Machine-learning estimates, not calculations

At the estimated DFT-HSE06 level, a defect pair of Se at the N position and Sn at the Si position in β-silicon nitride (P63/m, no. 176) (remark: shallow levels aren't counted) shows a charge-state transition level (+/-) referenced to the VBM of 3.19 eV.

According to ML-predicted DFT-HSE06, a defect pair of Ba at the Zr position and Y at the Zr position in m-zirconium dioxide has a complex binding energy (Ba_Zr (q = 0) + Y_Zr (q = -1) -> (Ba_Zr–Y_Zr) (q = -1), isolated defects minus complex) of 0.31 eV.

At the ML-estimated DFT-HSE06 level, a defect pair of La at the Zr position and antisite O on the Hf sublattice in ordered Hf0.5Zr0.5O2 (Pc, no. 7) (chemically ordered alloy) shows a complex binding energy (La_Zr (q = -1) + O_Hf (q = +1) -> (La_Zr–O_Hf) (q = 0), isolated defects minus complex) of 1.1 eV.

According to estimated DFT-HSE06, a defect pair of Mn at the Al position and Te at the N position in wurtzite aluminum nitride (P63mc, no. 186) (remark: shallow levels aren't counted) has a charge-state transition level (3+/2+) referenced to the VBM of 0.23 eV.

According to estimated DFT-HSE06, Fe on Hf's site next to interstitial H in HfSiO4 (I41/amd) has a complex binding energy (Fe_Hf (q = -2) + H_i (q = -1) -> (Fe_Hf–H_i) (q = -3), isolated defects minus complex) of -0.63 eV.

According to ML-estimated DFT-HSE06, a defect pair of Ga at the P position and an In vacancy in cubic indium phosphide (F-43m, no. 216) (remark: shallow levels aren't counted) has a charge-state transition level (+/-) referenced to the VBM of 0.96 eV.

At the ML-estimated DFT-HSE06 level, Be on Si's site next to interstitial H in α-quartz SiO2 (P3221) shows a complex binding energy (neutral defects, isolated defects minus complex) of 6.05 eV.

According to ML-predicted DFT-r2SCAN, N migration by the vacancy mechanism in CaF2 (Fm-3m) (fluorite-type, on F's site, paired with a vacancy of F, charge +1) has a migration barrier of 1.34 eV.

According to ML-estimated DFT-HSE06, a defect pair of Ag on a lattice site and B on a lattice site in germanium-I has a complex binding energy (neutral defects, isolated defects minus complex) of 0.25 eV.

According to ML-predicted DFT-HSE06, a defect pair of Sb at the Ga position and vanadium in an interstitial position in monoclinic gallium(III) oxide (remark: shallow levels aren't counted) has a charge-state transition level (2+/+) referenced to the VBM of 2.97 eV.

At the surrogate DFT-HSE06 level, a defect pair of W at the Ga position and K in an interstitial position in gallium antimonide-I shows a complex binding energy (neutral defects, isolated defects minus complex) of 0.49 eV.

At the ML-predicted DFT-HSE06 level, a defect pair of Al at the Mo position and C at the Mo position in 2H-molybdenum disulphide shows a complex binding energy (Al_Mo (q = -1) + C_Mo (q = -1) -> (Al_Mo–C_Mo) (q = -2), isolated defects minus complex) of 0.54 eV.